- Mn₂InO₄ in R3̄m: ML-r2SCAN+U conduction-band effective mass 0.43 m_0
- LuBiS₂Br₂ in Pmm2: ML-r2SCAN+rVV10 conduction-band effective mass 0.47 m_0
- MnCd2Ga3H3O9 in P21/c: ML-r2SCAN+U conduction-band effective mass 0.33 m_0
- KAs in I4₁/acd: ML-r²SCAN conduction-band effective mass 0.58 m_0
- Tl2GeO3 in P-1: ML-r2SCAN+rVV10 conduction-band effective mass 0.54 m_0
- GeSi₆C₇ in Cc: ML-HSE06 with spin-orbit coupling where it matters, over all directions conduction-band effective mass 0.41 m_0
- MgZnS₂ in R3m: ML-r2SCAN+rVV10 conduction-band effective mass 0.235 m_0
- HgF₂·2H₂O in C2/m: ML-r2SCAN+rVV10 conduction-band effective mass 0.54 m_0
- TlCeSb₂O₈ in P3̄m1: ML-r2SCAN+U conduction-band effective mass 1.53 m_0
- Bi₂NiHfO₆ in P2₁/c: ML-r²SCAN conduction-band effective mass 1.10 m_0
- C₅H₃ZnN₅S₂ in C2/c: ML-r2SCAN+rVV10 conduction-band effective mass 6.3 m_0
- CsK2LiCl4 in Imma: ML-r2SCAN+rVV10 conduction-band effective mass 0.46 m_0
- Rb₂NaLuF₆ in Fm3̄m: ML-r²SCAN conduction-band effective mass 0.51 m_0
- lutetium pyrosilicate (Lu₂Si₂O₇) in P2₁/c: ML-r²SCAN conduction-band effective mass 0.48 m_0
- ScAl₃C₃ in P6₃/mmc: ML-r²SCAN conduction-band effective mass 0.39 m_0
- La₃CoInS₇ in P6₃: ML-r²SCAN conduction-band effective mass 12.0 m_0
- PbPdF₅ in C2/c: ML-r²SCAN conduction-band effective mass 1.61 m_0
- Ce4Mn4O11 in Pm: ML-r2SCAN+U conduction-band effective mass 1.59 m_0
- C14H8AuFeN7 in C2/m: ML-r2SCAN+rVV10 conduction-band effective mass 4.3 m_0
- Hf3Mo9W2Se28 in R3: ML-r2SCAN+rVV10 conduction-band effective mass 1.83 m_0
- Na₂Lu₂B₂TeO₁₀ in P2₁/c: ML-r²SCAN conduction-band effective mass 0.68 m_0
- Mg₃GeMoH₃Cl₃O₈ in P6₃mc: ML-r2SCAN+rVV10 conduction-band effective mass 6.6 m_0
- C₁₀H₁₂AuN₇O₃ in P1̄: ML-r2SCAN+rVV10 conduction-band effective mass 5.3 m_0
- C6H7F2BeO6 in Amm2: ML-r2SCAN+rVV10 conduction-band effective mass 6.4 m_0
- C2H14Mn2N2O10P2 in P1: ML-r2SCAN+U+rVV10 conduction-band effective mass 0.65 m_0
- TlGd2CuS4 in Cmcm: ML-r²SCAN conduction-band effective mass 0.86 m_0
- RbTlCaBr₄ in I4mm: ML-r2SCAN+rVV10 conduction-band effective mass 0.85 m_0
- Sr₂Mg₂AlH₈ in P1̄: ML-r²SCAN conduction-band effective mass 0.83 m_0
- Na₃O(OH) in C2/m: ML-r²SCAN conduction-band effective mass 0.46 m_0
- Cu₂MnSnTe₃Sr in Cm: ML-r2SCAN+rVV10 conduction-band effective mass 0.46 m_0
- FrNb(PO₄)₂ in C2/m: ML-r²SCAN conduction-band effective mass 1.64 m_0
- MgTeO4 in P21/c: ML-r2SCAN+U conduction-band effective mass 0.40 m_0